Approximate values from a learned model:

tetragonal CaMg2Ag4 [I4/mmm] by ML-r2SCAN meta-GGA -> single-crystal elastic constant C12 52 GPa
Zn3Se2S2 [C2/m] by ML-r2SCAN meta-GGA -> single-crystal elastic constant C12 37 GPa
K12Eu3Sc2F24 [P21212] by ML-r2SCAN meta-GGA -> single-crystal elastic constant C12 26 GPa
rhombohedral HgCdTeSe [R3m] by ML-r2SCAN+rVV10 -> single-crystal elastic constant C12 39 GPa